Values estimated by a neural network for real and hypothetical materials

Q: What does ML-r2SCAN meta-GGA give for the Mg2InO4 (001) surface [#1] (from the bulk band edges)?
A: The ionization potential (IP) is 5.82 eV.

Task: estimate the ML-HSE06 hybrid DFT result for the PbY2ZrO6 (100) surface [#5] (from the bulk band edges).
Answer: ionization potential (IP) 5.26 eV

Task: estimate the ML-r2SCAN meta-GGA result for the NaMg3P9 (100) surface [#33] (from the bulk band edges).
Answer: ionization potential (IP) 4.70 eV

Task: estimate the ML-r2SCAN+rVV10 result for the Bi3BSn2Se8 (20-1) surface [#12] (from the bulk band edges).
Answer: ionization potential (IP) 4.89 eV

Q: What does ML-r2SCAN meta-GGA give for the C14H12CdN4OS2 (021) surface [#15] (from the bulk band edges)?
A: The ionization potential (IP) is 5.80 eV.

Task: estimate the ML-HSE06 hybrid DFT result for the PdGe15O32 (010) surface [#5] (from the bulk band edges).
Answer: ionization potential (IP) 9.23 eV

Q: What does ML-r2SCAN+U give for the (010) surface of S2RhTaO6 [P21/c] (from the bulk band edges)?
A: The ionization potential (IP) is 6.40 eV.

Task: estimate the ML-HSE06 hybrid DFT result for the Ba5W2O10 (010) surface [#9] (from the bulk band edges).
Answer: ionization potential (IP) 2.24 eV